Within ML-r2SCAN+rVV10 with HSE06 band edges, the Ir(001)/rock salt-type CaO(110) interface is found to have a barrier height Φ_Bn of 2.49 eV.
Al1 Bi1 Pd6 (space group P4/mmm, #123) was studied in ML-r2SCAN, where its enthalpy of formation equals -0.43 eV per atom.